The numbers that follow are not calculations or measurements: all are machine-learned estimates of what the specified method would give. Some random noise has been added.

Here the cluster binding energy (isolated neutral vacancy and dopants minus the neutral cluster) for the dopant-decorated vacancy Sn2SiV in germanium is given by ML-HSE06 as about 1.3 eV.
For the best-site segregation energy (interface minus semiconductor interior) of N on the Si sublattice at the Si(110) face beneath a layer of TiPt3 (relaxed from COD 1539263) (remark: an idealized interface), ML-r2SCAN yields about -2.61 eV.
If ML-HSE06 is used for a complex of the Cu-on-Ga substitution and the Pt_i defect at nearest-neighbour separation in zinc-blende GaAs, the resulting neutral-pair binding energy (positive when the pair is more stable than its separate neutral parts) is about 1.6 eV.
The short answer is that the ML-r2SCAN solute segregation energy (energy with the dopant at its preferred interface site less that with it in the semiconductor) for amorphous Y2O3 on Si(001) with Mo at an interstitial site at the interface (remark: an idealized interface; a learned potential made the glass) is 0.3 eV.
In ML-r2SCAN, the bulk-to-interface transfer energy (dopant energy at the best interface site minus that in the semiconductor) associated with the Hf_i defect at an interface site in the Re/SiGe(110) stack (remark: an idealized interface) is -2.76 eV.
Estimated pair dissociation energy (energy needed to split the neutral pair into isolated neutral defects) for GaP with a single Ag atom replacing Ga sitting right next to one Co atom in an interstitial position (ML-HSE06): about 2.38 eV.
Based on ML-r2SCAN+rVV10, the relaxed adhesion energy (work per area to split the interface, minimized over which surface keeps the impurity) for an overlayer of Ba(110) on Zr-ended aluminium diboride-type ZrB2(0001) with 1.2e15 atoms/cm² of B at the buried interface (remark: this method has passed no lab check, and failed one on pairs that react) is estimated at 2.6 J/m².
This section concerns the nearest-neighbour pair of a single Pt interstitial and the Ru_i defect in SiGe (F-43m), whose defect binding energy (pair and separate parts all uncharged, positive means bound) in ML-HSE06 is 1.2 eV.
